La4Ni3Rh(010) slab (Pmc21, no. 26) / ML-r2SCAN meta-GGA / workfunction 2.45 eV
Nb3Pt(321) slab (Pm-3n, no. 223) / ML-r2SCAN+rVV10 / workfunction 4.02 eV
LuFe2Ge2(112) slab (I4/mmm, no. 139) / ML-r2SCAN meta-GGA / workfunction 4.43 eV
Lu3Si4(114) slab (Cmcm, no. 63) / ML-r2SCAN meta-GGA / workfunction 3.89 eV
HfZr3(001) slab (Pmm2, no. 25) / ML-r2SCAN meta-GGA / workfunction 3.95 eV
Mg5Pd(201) slab (P4/mmm, no. 123) / ML-r2SCAN meta-GGA / workfunction 3.73 eV
Mo2VB2(221) slab (Pnnm, no. 58) / ML-r2SCAN meta-GGA / workfunction 4.65 eV
Ca2Pd3Sn(01-12) slab (R-3m, no. 166) / ML-r2SCAN meta-GGA / workfunction 3.39 eV